Predictions of a model fitted to DFT for possibly hypothetical materials (not calculations).

We ran ML-DFT (r2SCAN) on orthorhombic Ga9Pd2Y3 (Immm, no. 71) and found that its energy of the lowest plasmon mode is 14.4 eV.
We ran ML-DFT (r2SCAN) on monoclinic Cr3In4Pd6Pt6Sc5Zr9 (Pm, no. 6) and found that its energy of the lowest plasmon mode is 13.0 eV.
We ran ML-DFT (r2SCAN) on tetragonal Al2Ni9Ti (P4/mmm, no. 123) and found that its energy of the lowest plasmon mode is 16.2 eV.
When monoclinic MnNb3PdZn5 (Pm, no. 6) is calculated with ML-DFT (r2SCAN), the energy of the lowest plasmon mode is 15.9 eV.
When monoclinic In3SrZn (C2/m, no. 12) is calculated with ML-DFT (r2SCAN), the energy of the lowest plasmon mode is 11.0 eV.
When tetragonal Ga4Ir3Pt (P4/mmm, no. 123) is calculated with ML-DFT (r2SCAN), the energy of the lowest plasmon mode is 20.0 eV.
When orthorhombic B4Pd3Rh2Sr2 (Fmmm, no. 69) is calculated with ML-DFT (r2SCAN), the energy of the lowest plasmon mode is 12.6 eV.
When hexagonal C2SiSnTa4 (P-6m2, no. 187) is calculated with ML-DFT (r2SCAN), the energy of the lowest plasmon mode is 21.0 eV.
When monoclinic Bi5Ca5Mg2 (C2/m, no. 12) is calculated with ML-r²SCAN+rVV10, the energy of the lowest plasmon mode is 12.4 eV.
We ran ML-DFT (r2SCAN) on tetragonal Er3In2Ni3PdY (P4/mbm, no. 127) and found that its energy of the lowest plasmon mode is 13.1 eV.
We ran ML-DFT (r2SCAN) on hexagonal AuPd9RuZn (P-6m2, no. 187) and found that its energy of the lowest plasmon mode is 10.6 eV.
When Ti5Rh6Pd (Immm) is calculated with ML-DFT (r2SCAN), the energy of the lowest plasmon mode is 10.7 eV.
When Ti4SiC2 (Cmcm) is calculated with ML-DFT (r2SCAN), the energy of the lowest plasmon mode is 19.4 eV.
When rhombohedral AgAuBaZn (R3m, no. 160) is calculated with ML-DFT (r2SCAN), the energy of the lowest plasmon mode is 7.0 eV.
We ran ML-DFT (r2SCAN) on orthorhombic CuPdPt (Pnma, no. 62) and found that its energy of the lowest plasmon mode is 22.5 eV.
When V2Rh3 (I4/mmm) is calculated with ML-DFT (r2SCAN), the energy of the lowest plasmon mode is 10.0 eV.